Rough figures, taken from calculations and perturbed at random

formula  system  theory  binding energy (positive if they attract) (Al_Hf(-1) + Ti_Hf(-1) → Al_Hf–Ti_Hf(-2)) [eV]
monoclinic HfO2  complex of an Al_Hf substitution and substitutional titanium on the hafnium sublattice  approximate HSE06  -0.08